Machine-learning estimates, not calculations

Vacancy-mediated nickel diffusion in GaSb in F-43m (zinc-blende, on Ga's site, paired with a vacancy of Ga, charge +1) was studied in surrogate r2SCAN, where its migration barrier equals 1.33 eV.

Be on Si's site next to Si on N's site in β-Si3N4 was studied in ML-predicted HSE06, where its binding energy (positive if they attract) (Fermi level at the valence band's top) equals 7.23 eV.

Within surrogate r2SCAN, O substituting Al and migrating via a Al vacancy in Al (fcc) is found to have a long-range migration barrier of 1.26 eV.

Within estimated HSE06, the Nb-on-Ga substitution and substitutional Fe on the Ga site side by side in zinc-blende GaAs is found to have a neutral binding energy of 0.65 eV.

A nearest-neighbor pair of substitutional N on the O sublattice and Be replacing an Al atom in alpha-Al2O3 in R-3c was studied in surrogate HSE06, where its binding energy for all-neutral constituents equals 1.26 eV.

The Ba-on-Hf substitution and the Hf monovacancy side by side in m-HfO2 was studied in ML-estimated HSE06 (remark: shallow levels aren't counted), where its 0/-2 thermodynamic level (from VBM) equals 1.79 eV.

Within estimated HSE06, Cd on Zr's site next to Mg on Zr's site in monoclinic ZrO2 (remark: shallow levels aren't counted) is found to have a ε(0/-1) referenced to the valence band edge of 1.09 eV.

In on Si's site next to a vacancy of Si in 4H-SiC in P63mc was studied in estimated HSE06, where its binding energy (Fermi level at the conduction band's bottom) equals -0.94 eV.

A Cr atom at an interstitial site beside Mn at a Ga site in hexagonal GaN was studied in ML-predicted HSE06 (remark: shallow levels aren't counted), where its transition level above valence band (+2/+1) equals 1.06 eV.

Within ML-predicted HSE06, the Al_In substitutional defect and one Lu atom in place of a host In atom on neighbouring sites in bixbyite In2O3 is found to have an equilibrium binding energy at mid-gap of 0.02 eV.

Within ML-HSE06, N at a site normally held by O and the C-on-O substitution side by side in wurtzite ZnO is found to have a binding energy of the complex formed via C_O(0) + N_O(-1) → C_O–N_O(-1) of 0.46 eV.

Within surrogate HSE06, Ga on Al's site next to Te on N's site in 2H-AlN (remark: shallow levels aren't counted) is found to have a location of ε(+3/+2) above the valence band edge of 0.3 eV.

Within surrogate HSE06, the Ge_Mo-Si_Mo pair in molybdenite (MoS2) in P63/mmc is found to have a binding energy in the neutral charge state of 0.18 eV.

Within ML-predicted HSE06, Se substituting for F as a nearest neighbour of Be occupying one Ca site in CaF2 in Fm-3m (remark: shallow levels aren't counted) is found to have a ε(+3/+2) above the valence band maximum of 2 eV.

The B_Ga-Fe_Ga complex in β-Ga2O3 was studied in estimated HSE06, where its binding energy (positive if they attract) (Fermi level at mid-gap) equals 0.08 eV.

Sn migration by the interstitial mechanism in Si2N2O in Cmc21 (orthorhombic, charge 0) was studied in ML-predicted r2SCAN, where its migration barrier equals 0.88 eV.

An extra O atom between lattice sites immediately neighbouring Cu at an interstitial site in bixbyite Y2O3 was studied in surrogate HSE06, where its binding energy associated with Cu_i(+2) + O_i(+1) → Cu_i–O_i(+3) equals -0.04 eV.

Within ML-estimated HSE06, the Se_P substitutional defect and Se at a site normally held by P side by side in zinc-blende GaP is found to have an association energy for Se_P(+1) + Se_P(+1) → Se_P–Se_P(+2) of -0.36 eV.

The first-neighbour pair formed by a single In atom replacing Mg and the N_i defect in rock-salt MgO was studied in estimated HSE06, where its complex binding energy with E_F at the valence band's top equals -1.26 eV.

Interstitial H next to interstitial Li in diamond cubic Si was studied in ML-estimated HSE06 (remark: shallow levels aren't counted), where its ε(+2/0) referenced to the valence band edge equals 0.09 eV.

Within ML-estimated HSE06, the nearest-neighbour configuration of a single Na interstitial and Zn at a site normally held by Si in quartz (SiO2) in P3221 is found to have a binding energy for all-neutral constituents of 7.3 eV.

Diffusing Ru interstitials carrying total charge +2 in ZnS in F-43m (zinc-blende) was studied in estimated r2SCAN, where its activation energy for migration equals 1.25 eV.

The F_i defect immediately neighbouring substitutional Au on the C site in C in Fd-3m was studied in ML-HSE06 (remark: shallow levels aren't counted), where its thermodynamic -2/-3 level above the valence band equals 4.91 eV.

Within ML-predicted r2SCAN, Cd on La moving with a neighbouring V_La [-3] in La2O3 in P-3m1 (hexagonal) is found to have a migration barrier of 1.62 eV.

Te on Ge's site next to a vacancy of Ge in Ge-I was studied in estimated HSE06, where its binding energy associated with Te_Ge(+2) + v_Ge(-2) → Te_Ge–v_Ge(0) equals 2.06 eV.

A single Si atom replacing Hf immediately neighbouring substitutional I on the O site in HfZrO4 in Pc (an ordered alloy) was studied in ML-HSE06 (remark: shallow levels aren't counted), where its transition level for +5/+3 relative to the VBM equals 0.67 eV.

The 1NN complex of the W_Sc substitutional defect with a vacancy on the Sc sublattice in cubic Sc2O3 was studied in ML-estimated HSE06, where its binding energy (positive if they attract) (W_Sc(+3) + v_Sc(-3) → W_Sc–v_Sc(0)) equals 2.9 eV.

A vacancy of Si next to interstitial Li in ZrSiO4 in I41/amd was studied in ML-HSE06 (remark: shallow levels aren't counted), where its transition level below conduction band (+1/0) equals 4.84 eV.

The Fe interstitial in the +1 charge state in HfSiO4 in I41/amd (zircon-type) was studied in ML-predicted r2SCAN, where its migration energy equals 0.52 eV.

Within ML-HSE06, Ta substituting for Ga and substitutional Sn on the In site side by side in InGaZnO4 in P2/m (an ordered alloy) is found to have an energy lowering upon pairing, Sn_In(+1) + Ta_Ga(+2) → Sn_In–Ta_Ga(+3) of -0.5 eV.

Within ML-r2SCAN, the C_O–V_O complex, q = 0 in GeO2 (rutile) is found to have a long-range migration barrier of 2.89 eV.

Mo on Be's site next to interstitial Ni in bromellite (BeO) was studied in estimated HSE06 (remark: shallow levels aren't counted), where its transition level for -2/-4 relative to the VBM equals 9.05 eV.